Machine-learning estimates (not simulated directly).

formula & functional & result \\
\hline
cubic NaCl(100)/cubic Si(110) interface & ML-r2SCAN+rVV10 with HSE06 band edges & valence band offset E_v(NaCl) − E_v(Si) -3.40 eV \\
Fd-3m MgAl2O4(111) on F-43m TiCoSb(110), fit 3 & ML-r2SCAN+rVV10 with HSE06 band edges & valence band offset E_v(MgAl2O4) − E_v(TiCoSb) -3.56 eV \\
I41/amd LuPO4(110) on F-43m GaSb(110) & ML-r2SCAN+rVV10 with HSE06 band edges & valence band offset E_v(LuPO4) − E_v(GaSb) -4.64 eV \\
cubic Lu2Ti2O7(110)/cubic PbS(111) interface & ML-r2SCAN+rVV10 with HSE06 band edges & valence band offset E_v(Lu2Ti2O7) − E_v(PbS) -3.38 eV \\